ScV<sub>2</sub>AgTe<sub>3</sub>S [#53]; ML-r2SCAN+rVV10; m*<sub>h</sub>,∥c: 3.5 m_e
Ca<sub>3</sub>Mg<sub>7</sub>Sn<sub>4</sub> [#12]; ML-DFT (r2SCAN); reflectivity (650 nm): 54.7 %
In6IrTe2 [P-62m]; ML-r2SCAN+rVV10; cohesive energy per atom with spin-orbit coupling (SOC): 3.13 eV per atom
GaAs [#216], Mg replacing Ga (MgGa), in the growth that favours it most; ML-r2SCAN with HSE06 band edges (remark: further charges may be stable); E<sub>form</sub> at the VBM (q = 0): 1.01 eV
K<sub>2</sub>YPuSe<sub>4</sub> [#2]; ML-r2SCAN+rVV10 shifted to the HSE06 gap; birefringence Δn at 589 nm: 0.28
BaNb<sub>2</sub>O<sub>6</sub> [#162], (10-11) face, from the bulk band edges; ML-DFT (r2SCAN); electron affinity (EA): 3.38 eV
LiMg<sub>2</sub>AgF<sub>8</sub> [#65]; ML-DFT (r2SCAN); m<sub>e</sub>* (DOS): 11.5 m_e
Fe7CoC2 [Fm-3m]; ML-DFT (r2SCAN); electron spin polarisation at ε<sub>F</sub>: -64 %
CaAl<sub>2</sub>O<sub>4</sub> [#62], (001) face; ML-DFT (r2SCAN); direction-averaged surface stress (tensile positive): 1.72 N/m
Zr<sub>8</sub>V<sub>3</sub>N<sub>12</sub> [#166]; ML-DFT (r2SCAN); electronic DOS g(E<sub>F</sub>): 0.275 per eV per atom
C<sub>12</sub>H<sub>24</sub>Br<sub>2</sub>SrN<sub>6</sub>O<sub>7</sub> [#5]; ML-r2SCAN+rVV10 and r2SCAN; thin-film piezo coefficient e31f (max.): 0.140 C/m2
PScO<sub>3</sub> [#31]; ML-DFT (r2SCAN); magnetization M: 0.000 Bohr magnetons per atom